Machine-learning estimates for materials that may not exist (not first-principles results).

Calculations on cubic AlP (110) on cubic Cu15Si4 (110) with ML-r²SCAN+rVV10 (remark: this method failed a lab check) yield a work of separation of 1.81 J/m².

Calculations on cubic NaBr (100) on cubic ZrOS (110) with ML-r²SCAN+rVV10 (remark: this method failed a lab check) yield a work of separation of 0.51 J/m².

With ML-r²SCAN+rVV10, we obtain for cubic YB6 (110) on tetragonal SnO2 (100) (remark: this method failed a lab check) a work of separation of 2.57 J/m².

With ML-r²SCAN+rVV10, we obtain for trigonal GeO2 (10-10) on tetragonal AlInAs2 (112) [zincblende (110)] (remark: this method failed a lab check) a work of separation of 1.86 J/m².

Calculations on monoclinic SrBi2O4 (100) on cubic CdTe (110) with ML-r²SCAN+rVV10 (remark: this method failed a lab check) yield a work of separation of 0.22 J/m².

With ML-r²SCAN+rVV10, we obtain for C2/m Al2O3(100) on P63/mmc AgAlO2(10-10) (remark: this method failed a lab check) a work of separation of 0.72 J/m².

With ML-r²SCAN+rVV10, we obtain for cubic MnSe (100) on cubic Si (110), lattice match 3 (remark: this method failed a lab check) a work of separation of 1.16 J/m².

With ML-r²SCAN+rVV10, we obtain for R-3m Bi(0001) on P4/nmm LaCuOSe(102) (remark: this method failed a lab check) a work of separation of 0.50 J/m².

Calculations on cubic ThGe (100) on rhombohedral Ba3Nb2O8 (01-12), lattice match 2 with ML-r²SCAN+rVV10 (remark: this method failed a lab check) yield a work of separation of 0.87 J/m².

With ML-r²SCAN+rVV10, we obtain for monoclinic BaTi2O5 (10-1) on orthorhombic Sr3SiO (100) (remark: this method failed a lab check) a work of separation of 1.52 J/m².

Calculations on hexagonal Nb2GaC (0001) on orthorhombic P2O5 (100) with ML-r²SCAN+rVV10 (remark: this method failed a lab check) yield a work of separation of 0.91 J/m².

Calculations on trigonal MgAl2C2 (0001) on cubic Li2S (111) with ML-r²SCAN+rVV10 (remark: this method failed a lab check) yield a work of separation of 0.49 J/m².

Calculations on I-42d CdSnP2(100) on P42/mnm MnF2(100) with ML-r²SCAN+rVV10 (remark: this method failed a lab check) yield a work of separation of 0.54 J/m².

With ML-r²SCAN+rVV10, we obtain for rhombohedral Pd20Te7 (10-11) on hexagonal Pd2Si (0001) (remark: this method failed a lab check) a work of separation of 2.79 J/m².

With ML-r²SCAN+rVV10, we obtain for orthorhombic Sn2S3 (001) on tetragonal NbP (001), lattice match 2 (remark: this method failed a lab check) a work of separation of 2.69 J/m².

With ML-r²SCAN+rVV10, we obtain for cubic MgAg (110) on tetragonal PdS (001) (remark: this method failed a lab check) a work of separation of 1.94 J/m².